Estimated by a model fitted to DFT

Crystal, Method, Remark, Work of separation [J/m²]
Cu2O(111) with a CuPd(110) overlayer, estimated r2SCAN+rVV10, this method failed a lab check: a work of adhesion's change between two substrates, 2.2
VSi-terminated V3Si(001) with a W(110) overlayer, estimated r2SCAN+rVV10, "this method has passed no lab check, and failed one on pairs that react", 5.4
DyCl3(010)/Bi2In4S9(100) interface, estimated r2SCAN+rVV10, -, 0.2
PtGe2(010)/KZnF3(100) interface, estimated r2SCAN+rVV10, this method failed a lab check: work of separation, 0.6
ZrSi2(021)/AlB2-type YSi2(11-20) interface, estimated r2SCAN+rVV10, -, 1.7
KCl(110) with a Sr(001) overlayer, estimated r2SCAN+rVV10, this method failed a lab check: a work of adhesion's change between two substrates, 0.4
Ir(111)/LaPb3(100) interface, estimated r2SCAN+rVV10, -, 3.2
ZrSiO4(100)/ScNiBi(110) interface, estimated r2SCAN+rVV10, -, 1.8
Sr(111) on IrO2(100) (rutile structure), estimated r2SCAN+rVV10, "this method has passed no lab check, and failed one on pairs that react", 3.9
Ag(111)/Y3Ge5(001) interface, estimated r2SCAN+rVV10, -, 1.6
BaAg5(11-21)/TiAl3(101) interface, estimated r2SCAN+rVV10, -, 2.2
Zr3AlN(021)/Ta2Te3(20-1) interface, estimated r2SCAN+rVV10, -, 1.7
C2/m Al2O3(100) on Fm-3m LiF(100), estimated r2SCAN+rVV10, -, 1.3
YAg(110)/Nb3Pt(100) interface, estimated r2SCAN+rVV10, -, 3.5
ZnTe(100)/SrMg2N2(0001) interface, estimated r2SCAN+rVV10, -, 0.9
FeAl3Si2(001)/SrHBr(001) interface, estimated r2SCAN+rVV10, this method failed a lab check: work of separation, 0.3